# Estimates from a network trained on simulations for real and hypothetical materials (not calculations)

[ML-r2SCAN meta-GGA] Ta2Ge2O7 [C2/m, monoclinic]: electronic polarisability = 20.1 Å³ per formula unit